Machine-learning estimates, not calculations

Compound, Method, Remark, Interfacial work of separation [J m-2]
HoRh(110)/KZnF₃(110) junction, estimated r2SCAN+rVV10, this method failed a lab check: work of separation, 1.7
Bi₂Ru₂O₇(110)/RuAl(110) junction, estimated r2SCAN+rVV10, -, 2.8
I-42d CuGaSe2(110) on I41/a SrAu2O4(110), estimated r2SCAN+rVV10, -, 1.4
PtS(100)/cubic BN(110) junction, estimated r2SCAN+rVV10, -, 1.2
HfSi(001)/BaF₂(111) junction, estimated r2SCAN+rVV10, this method failed a lab check: work of separation, 1.1
TbMg(100)/Sr₃Sn₂O₇(100) junction, estimated r2SCAN+rVV10, this method failed a lab check: work of separation, 1.6
TiSe(101̄0)/AuSn(101̄1) junction, estimated r2SCAN+rVV10, -, 1.1
Zr₃GeO₈(101)/Ba₂ZnAs₂(010) junction, estimated r2SCAN+rVV10, -, 1.2
CuBS₂(103)/CaMg₂Bi₂(101̄1) junction, estimated r2SCAN+rVV10, -, 1
I4/mcm Co2B(101) on Fm-3m SrTe(100), estimated r2SCAN+rVV10, this method failed a lab check: work of separation, 1.1
Pt₂Si₃(0001)/Ho(101̄1) junction, estimated r2SCAN+rVV10, -, 3.6
I-4 Ti3Ge(101) on P3121 GeO2(10-10), estimated r2SCAN+rVV10, this method failed a lab check: work of separation, 3.6
AlP(110)/CsO(011) junction, estimated r2SCAN+rVV10, -, 0.3
TiSe(101̄0)/Ta₂N(112̄1̄) junction, estimated r2SCAN+rVV10, -, 2.2
Sc₂Si₂O₇(110) (thortveitite structure)–TiN(001) interface, estimated r2SCAN+rVV10, this method failed a lab check: a work of adhesion's change between two substrates, 0.9
Li₂SiO₃(100) (lithium metasilicate structure)–Be(0001) interface, estimated r2SCAN+rVV10, this method failed a lab check: a work of adhesion's change between two substrates, 0.5
W(110) on TiAl-ended Ti3AlN(111) (antiperovskite structure), estimated r2SCAN+rVV10, "this method has passed no lab check, and failed one on pairs that react", 5.5
V₃Sn(100)/TmN(100) junction, estimated r2SCAN+rVV10, this method failed a lab check: work of separation, 2.9
K(111)/RbPrSe₂(0001) junction, estimated r2SCAN+rVV10, this method failed a lab check: work of separation, 0.4
Mo(110)/LaFeO₃(100) junction, estimated r2SCAN+rVV10, this method failed a lab check: work of separation, 2.4
Cr₃C₂(001)/Ru₂B₃(101̄0) junction, estimated r2SCAN+rVV10, -, 5.2
Fm-3m TaN(100) on P63/m Ba4Ta2O9(10-12), estimated r2SCAN+rVV10, this method failed a lab check: work of separation, 1.1
Sr(0001)/CaGeN₂(001) junction, estimated r2SCAN+rVV10, this method failed a lab check: work of separation, 1.9
Nb₃Te(100)/LaSn₃(100) junction, estimated r2SCAN+rVV10, -, 2.6
Pm-3n Nb3Te(110) on Fm-3m Na2S(110), estimated r2SCAN+rVV10, this method failed a lab check: work of separation, 1.3
PdHg(101)/Ni₃N(112̄1) junction, estimated r2SCAN+rVV10, -, 2.7
YTaO₄(1̄11) (M′-fergusonite structure)–Ta(110) interface, estimated r2SCAN+rVV10, this method failed a lab check: a work of adhesion's change between two substrates, 2
P21/c PrCuS2(001) on R-3m KLaO2(0001), estimated r2SCAN+rVV10, -, 0.4
ZnAl₂O₄(001) (spinel structure)–Pd(001) interface, estimated r2SCAN+rVV10, this method failed a lab check: a work of adhesion's change between two substrates, 1.2
FePd(101)/NbPd₃(001) junction, estimated r2SCAN+rVV10, -, 4.1
Ir(110)/Mo₅Si₃(100) junction, estimated r2SCAN+rVV10, -, 5.5
CsN₃(100)/hexagonal ZnS(101̄0) [4H polytype] junction, estimated r2SCAN+rVV10, -, 0.5